Estimates, from a fitted model

# ML-estimated volume per atom [Å³]; ML-estimated thermal conductivity λ [W/(cm K)]; ML-estimated heat of formation [eV/atom]; ML-estimated Young modulus [GPa]; ML-estimated highest optical phonon frequency [cm-1]
Be8Ag6O11 = 10.68 0.075 -1.9 120 920
Li2SbInS4 = 21.0 0.013 -0.9 52 380
Ca4BeSi2N6 = 12.76 0.037 -1.3 170 1000
Rb6Mo7W5O39 = 15.35 0.015 -2.1 73 1100
Rb6Ru2W3Br24 = 32.9 0.0054 -1.1 14 290
CsBiP2S6 = 25.9 0.0071 -0.61 29 590
C2H5IN6PbSe = 14.35 0.013 0.05 21 3500
K3FeS3 = 27.6 0.015 -1.2 27 380
Fe3Pt0.9Zn0.1N = 11.64 0.08 -0.19 190 580
SrTlBiS3 = 26.9 0.0058 -1.0 53 260
Zn0.1Li0.95Ga0.05Ge1.9N3 = 11.28 0.17 -0.51 210 860
CsSrY6 = 41.1 0.026 -0.02 30 160
Ga2WSe2O10 = 12.81 0.019 -1.6 80 960
K14Te4I3 (C2/m, monoclinic) = 44.4 0.014 -1.3 16 130
Ca2Ta6Te2O21 (C2/m, monoclinic) = 13.78 0.017 -2.8 160 940
Cs2MgAs4H2N4O = 18.82 0.011 -0.50 46 1600
SrMo0.9Se0.1O4 = 14.46 0.032 -2.6 90 910
LaReSO8 (P21/c) = 14.53 0.018 -2.2 58 1300
Tb2GeSeO4 = 14.88 0.021 -2.9 130 740
GaCu(BN)4 = 10.47 0.10 -0.74 160 1500
Pr2V14B = 15.53 0.057 -0.03 130 480
La2YMgO6 = 13.52 0.029 -3.6 180 650
Rb3La2Br9 = 35.9 0.0059 -2.2 20 170
ScNiTe = 19.50 0.09 -0.9 100 250
H8AuC2S2N4F = 11.64 0.012 -0.20 15 3500
Ni(BH4)2 = 8.59 0.044 -0.02 27 2800
Br8C13H18Hf2N8 = 14.78 0.017 -0.31 16 3200
YLiNiWO6 = 10.78 0.027 -2.5 180 850
K2Na4Ca2O5 = 15.89 0.028 -2.0 75 450
SmGdH6 = 10.31 0.035 -0.62 110 1500
CrB1.96Se0.04 = 7.89 0.34 -0.41 410 940
Sm4GaAsS9 = 22.1 0.008 -1.7 79 400